full-Heusler Co2ZrSi | ML-DFT-r2SCAN | G 83 GPa
K2CuVS4 in Fddd, interstitial S, in the growth that favours it most | ML-r2SCAN+rVV10 with HSE06 band edges (remark: further charges may be stable) | E_form (EF at midgap) 0.83 eV
SiO2 in I-42d, C on O's site, in the growth that favours it most | ML-r2SCAN with HSE06 band edges (remark: further charges may be stable) | E_form (EF at midgap) 4.17 eV
BaGa gate on amorphous ZrO2, with 2 interfacial O atoms per nm² | ML-DFT-r2SCAN (remark: a learned potential made the glass; this method failed a lab check) | effective metal work function 3.51 eV
Ru4Ga3Ge in R3, (21-31) surface | ML-RPBE | RPBE adsorption energy of O 0.19 eV
ML Bi2Se3 supported on Pd (110) | ML-r2SCAN+rVV10 | rigid work of separation 2.29 J m-2
a-B24.2Al10.2Te4.7O60.9 | ML-r2SCAN+rVV10 (remark: a learned potential made the glass) | Young's modulus 46.0 GPa
GaAs (110) with a ScSn2 overlayer | ML-DFT-r2SCAN | interfacial energy per unit area (γ_int) 0.15 J m-2
SnIrSe in No. 61, (001) slab | ML-RPBE | RPBE adsorption energy of H -0.33 eV
4H-SiC–amorphous Ti0.8Si0.2O1.2 interface | ML-r2SCAN with hybrid band edges (remark: a learned potential made the glass; this method failed a lab check) | ΔEc (Ti0.8Si0.2O1.2 minus 4H-SiC) -0.05 eV
bilayer NbMnTe2 | ML-r2SCAN+rVV10 (remark: this method failed a lab check) | interfacial work of separation 0.358 J m-2
Rb7BaNd7VSe18 in No. 2 | ML-DFT-r2SCAN | bulk modulus B0 28.0 GPa
ML GaSe supported on NiSi2 (110) | ML-r2SCAN+rVV10 | rigid work of separation 0.33 J m-2
TeS2 in No. 5, for T = 300 K | ML-r2SCAN+rVV10 | isotopically pure lattice thermal conductivity 2.22 W/(m K)
SrZnIrO5 in C2/c | ML-DFT-r2SCAN | CBM effective mass 1.56 m_0
a-Mg–B–O–N (31.4 at.% Mg, 18.4 at.% B, 32.6 at.% O and 17.6 at.% N) | ML-r2SCAN+rVV10 (remark: a learned potential made the glass) | ΔEf -2.15 eV/atom
Ra2ZrRuO6 in No. 225 | ML-G0W0 with spin-orbit coupling | predicted energy gap 1.19 eV
a-GeSeS (atomic ratio Ge:Se:S = 26:33:41) | ML-r2SCAN+rVV10 (remark: a learned potential made the glass) | density (d) 3.25 g/cc
Fe2(PO4)Cl in No. 15, (310) slab, from the bulk band edges | ML-DFT-HSE06 | ionization potential (IP) 6.56 eV
Zr4GaSi7 in No. 44 | ML-DFT-r2SCAN (remark: without LO-TO splitting) | highest-frequency Γ mode without LO–TO splitting 412 1/cm
Y2Ir3AgSb4 in No. 115 | ML-DFT-r2SCAN | Drude plasma energy ħΩ_p 3.92 eV
GaN–amorphous Si0.7Nb0.3O1.84N0.2 interface | ML-r2SCAN with hybrid band edges (remark: a learned potential made the glass; this method failed a lab check) | ΔEc (Si0.7Nb0.3O1.84N0.2 minus GaN) 1.76 eV
RaSi2O2N2 in No. 60, migration of the Ra vacancy, ion charge: 2, path: the easiest | ML-r2SCAN on a learned potential's paths | migration barrier Em 0.84 eV
interface of AlP with Ge, (110) orientation, at the in-plane lattice constant of Ge | ML-HSE06+SOC (remark: this method failed a lab check) | valence band offset of AlP with respect to Ge -1.59 eV